orthorhombic GeO (Pca21) was studied in ML-r²SCAN+rVV10 and r²SCAN, where its total infrared intensity equals 1632 km/mol.